## tetragonal Ti$_{2}$VIr$_{3}$ (#123)
ML-r²SCAN results
resistivity ρ at 300 K: 28.3 uOhm cm

## BaPtNi3 (I4mm)
ML-PBEsol with spin–orbit coupling results
resistivity ρ at 300 K: 30.3 uOhm cm

## tetragonal AgSi$_{3}$ (#139)
ML-PBEsol results
resistivity ρ at 300 K: 17.3 uOhm cm

## cubic Be$_{49}$Nb$_{15}$Al$_{12}$Fe$_{3}$Sn (#215)
ML-r²SCAN results
resistivity ρ at 300 K: 38.9 uOhm cm